Rough figures, taken from calculations and perturbed at random

Within approximate HSE06, La on Hf's site next to Zr on Hf's site in baddeleyite-type HfO2 is found to have a +1/0 level below the conduction band minimum of 5.78 eV.
Zn occupying one Al site directly beside one Ca atom in place of a host Al atom in wurtzite AlN was studied in approximate HSE06, where its association energy for Ca_Al(-1) + Zn_Al(-1) → Ca_Al–Zn_Al(-2) equals -0.32 eV.
Within approximate HSE06, substitutional palladium on the silicon sublattice in diamond cubic Si in Fd-3m is found to have a ε(+1/0) above the valence band maximum of -0.18 eV.
Within approximate r2SCAN, N_i in charge state -1 in Al2O3 in C2/m (θ-phase) is found to have a hopping barrier for long-range diffusion (along [0 1 0]) of 1.34 eV.
Within approximate HSE06, C on O's site next to Ti on Hf's site in HfZrO4 in Pc (an ordered alloy) is found to have a defect-pair binding energy for C_O(-2) + Ti_Hf(0) → C_O–Ti_Hf(-2) of 0.84 eV.
One P atom in place of a host N atom paired with the Ga interstitial at nearest-neighbour distance in wurtzite GaN in P63mc was studied in approximate HSE06, where its association energy for P_N(0) + Ga_i(+1) → P_N–Ga_i(+1) equals 0.75 eV.
Sn at a site normally held by Ga paired with substitutional Zn on the Ga site at nearest-neighbour distance in β-Ga2O3 in C2/m was studied in approximate HSE06, where its binding energy (positive if they attract) (Sn_Ga(+1) + Zn_Ga(+1) → Sn_Ga–Zn_Ga(+2)) equals -0.59 eV.
Sb migration by the vacancy mechanism in SiC in P63mc (4H, on Si's site, paired with a vacancy of Si, charge +1, unpaired electrons: 2) was studied in approximate r2SCAN, where its migration barrier (within the (0 0 1) plane) equals 5.36 eV.